Surrogate-model predictions

ML-estimated HSE06 run on Al2O3, Br_O bound to a nearest-neighbour O vacancy with charge +1, θ-phase finished: migration barrier = 4.37 eV
estimated HSE06 run on zircon, ZrSiO4, Fe in place of one Si atom next to a vacancy on the Si site finished: E_B (neutral) = 0.65 eV
ML-predicted HSE06 run on diamond cubic Si in Fd-3m, single Ag atom replacing Si and a single Pd atom replacing Si side by side finished: binding energy (positive if they attract) (Ag_Si(0) + Pd_Si(0) → Ag_Si–Pd_Si(0)) = 1.58 eV
ML-estimated HSE06 run on HfZrO4 in Pc, substitutional Lu on the Zr site with As at a site normally held by Hf as its nearest neighbour, an ordered alloy (remark: shallow levels aren't counted) finished: -2/-4 level relative to the VBM = 4.94 eV
ML-HSE06 run on α-quartz SiO2 in P3221, 1NN complex of the F_i defect with Li at a site normally held by Si (remark: shallow levels aren't counted) finished: energy of the +2/+1 transition above the valence band top = 0.5 eV
ML-HSE06 run on 4H-SiC, F at a C site next to a K interstitial finished: complex binding energy, F_C(0) + K_i(+1) → F_C–K_i(+1) = 1.24 eV
ML-estimated HSE06 run on alpha-quartz GeO2 in P3121, Na on the Ge sublattice immediately neighbouring Al occupying one Ge site (remark: shallow levels aren't counted) finished: thermodynamic charge transition level (+1/0) from the valence band = 1.48 eV
ML-estimated HSE06 run on rutile (TiO2), interstitial Mn next to the Ga-on-Ti substitution finished: E_B (neutral) = 2.81 eV
ML-predicted HSE06 run on zinc-blende InP, F on P's site next to Ti on In's site (remark: shallow levels aren't counted) finished: ε(+3/+2) above the valence band maximum = 0.36 eV
ML-estimated HSE06 run on h-BN in P63/mmc, germanium replacing a boron atom paired with a tin atom occupying a boron site (remark: shallow levels aren't counted) finished: location of ε(+2/+1) above the valence band edge = 2.22 eV
ML-predicted HSE06 run on zinc-blende ZnS in F-43m, nearest-neighbour pair of W at a site normally held by Zn and Si on the Zn sublattice (remark: shallow levels aren't counted) finished: ε(+1/0) − E_V = 2.26 eV
ML-estimated HSE06 run on cubic Y2O3 in Ia-3, interstitial H and the Ga_Y substitutional defect on neighbouring sites finished: binding energy of the pair in charge state +2 = 0.34 eV
ML-HSE06 run on m-ZrO2, Cl on the O sublattice immediately neighbouring an interstitial Cr atom (remark: shallow levels aren't counted) finished: ε(+2/+1) − E_V = 3.62 eV
ML-predicted HSE06 run on monoclinic HfO2 in P21/c, V_Hf-V_Hf complex finished: binding energy associated with v_Hf(0) + v_Hf(0) → v_Hf–v_Hf(0) = 1.13 eV
surrogate r2SCAN run on Cu2O, Co interstitial [+1], cuprite finished: energy barrier for diffusion (excluding formation) = 0.64 eV
ML-predicted HSE06 run on wurtzite ZnO, nearest-neighbour pair of one Ge atom in place of a host Zn atom and Nb on the Zn sublattice finished: binding energy (positive if they attract) (Ge_Zn(+2) + Nb_Zn(+1) → Ge_Zn–Nb_Zn(+3)) = -0.75 eV